Neither calculated nor measured, every value below is a machine-learned model's estimate of what the named method would find. Some random noise has been added.

Going by ML-HSE06, the association energy for neutral pair from neutral constituents (positive if bound) for the F$_{Ge}$–W$_{Si}$ pair in zinc-blende SiGe (ordered alloy structure) should be 2.8 eV.
The attachment energy (one extra neutral interstitial joining a neutral cluster, positive if bound) obtained with ML-HSE06 for one S atom in an interstitial position bound to the vacancy-centred Sb3V cluster in diamond cubic Si (Fd-3m) is about 1.2 eV.
The predicted total vacancy-dopant binding energy for a vacant site bordered by two Sb and one Te in substitutional positions in diamond cubic Si (Fd-3m) (remark: all defects neutral), using ML-HSE06, is about 5.9 eV.
Modelling the Mn_i defect attached to the As2V complex in diamond-cubic germanium (No. 227) with ML-HSE06, one finds that the interstitial trapping energy (energy before capture minus energy after, neutral charge states throughout) is about 3.43 eV.
The ML-HSE06 prediction for the binding energy of the complex (positive means attraction) for neutral defects of the In$_{\mathrm{Si}}$–Al$_{\mathrm{Si}}$ pair in zinc-blende SiGe (F-43m, No. 216, an ordered alloy) is about 0.5 eV.
Next is the defect in elemental silicon-I made by adding an interstitial Ag atom to the dopant-decorated vacancy Sb3V, where ML-HSE06 puts the capture energy (drop in energy on adding one neutral interstitial to the neutral cluster) at about 2.8 eV.
Here the binding energy of the added interstitial for the Te2V cluster in diamond-cubic Ge (Fd-3m) with the Mo interstitial attached (remark: all defects neutral) is given by ML-HSE06 as 2.06 eV.
For a vacancy whose nearest neighbours include one Sb in diamond-cubic Ge (Fd-3m) after capturing the Co_i defect (remark: all defects neutral), ML-HSE06 gives the stepwise interstitial binding energy as 3.3 eV.
In this work, the interstitial-to-cluster binding energy for a single Co interstitial added to a single AlV defect in diamond cubic Si (Fd-3m) (remark: all defects neutral) at the ML-HSE06 level is about 3.2 eV.
ML-HSE06 puts the complex binding energy (neutral defects, positive = bound) for a nearest-neighbor Pt(Si)–Bi(Si) pair in zinc-blende SiGe (ordered alloy) at 1.2 eV.
For reference, the ML-HSE06 total neutral-cluster binding energy for a vacancy decorated with two Ge and two Bi on adjacent substitutional sites in diamond cubic Si (Fd-3m) is 4.5 eV.
In ML-HSE06, the interstitial-to-cluster binding energy associated with a dopant-vacancy complex of composition Be3V in diamond-cubic Ge (Fd-3m) with Cl at an interstitial site attached (remark: all defects neutral) is 4.75 eV.
For a system consisting of the Hf–Ag complex (Hf_Ge–Ag_i) in zinc blende SiGe (chemically ordered alloy), the ML-HSE06 binding energy (positive if they attract) (between neutral defects) is about 2.1 eV.
Checked the ML-HSE06 pair binding energy (energy released on pairing) for neutral defects for interstitial Ag next to interstitial N in diamond-cubic Ge (Fd-3m) and got 1.5 eV.
